The (100) surface of Sr2YFeO6 (strontium yttrium iron oxide) [No. 14] (from the bulk band edges) was studied in ML-hybrid DFT (HSE06), where its ionisation energy equals 6.80 eV.

Antisite tellurium on the zinc sublattice in ordered Cd0.75Zn0.25Te [No. 156] was studied in ML-hybrid DFT (HSE06) (remark: further charges may be stable), where its trap level E_t − E_v (+1/0) equals 0.29 eV.

Within ML-DFT (r2SCAN), AlBaCdGe2In2Yb [No. 215] is found to have a bulk modulus of 48.4 GPa.

the Ni-Pt-Zn compound Ni3Pt12Zn [No. 123] was studied in ML-DFT (r2SCAN), where its plasma frequency equals 4.76 eV.

Li5Pd2PtO8 (lithium palladium platinum oxide) [No. 121] was studied in ML-DFT (r2SCAN) (remark: without LO-TO splitting), where its ω_max(Γ) equals 622 cm^-1.

The (10-11) surface of Al4HfO8 (aluminum hafnium oxide) [No. 166] was studied in ML-DFT (r2SCAN), where its ionisation energy equals 7.52 eV.

Within ML-DFT (r2SCAN), Ni10Rh5Sb3Sc3 [No. 164] is found to have a modulus of rigidity of 63 GPa.

Within ML-DFT (r2SCAN), LiPb2NiO6 (lithium lead nickel oxide) [No. 1] is found to have a heat of formation of -1.17 eV atom⁻¹.

Within ML-DFT (r2SCAN), a neutral vacancy on the fluorine sublattice in InRhF6 (indium rhodium fluoride) [No. 2] (F-rich) is found to have a defect formation enthalpy ΔH_f of 4.12 eV.

Ba2In3Nb3O20Pt3 [No. 14] was studied in ML-DFT (r2SCAN), where its ion-clamped dielectric constant equals 5.61.

The (010) surface of InAl2P3 (indium aluminum phosphide) [No. 9] was studied in an ML model of the study of adsorption in HSE06 (starting from r2SCAN+rVV10's structures), where its HSE06 ΔE_ads(O) equals 0.50 eV.

The (011) surface of Y2Sc2Te2Se3S2 [P-1] was studied in ML-DFT (r2SCAN), where its ionisation energy equals 5.68 eV.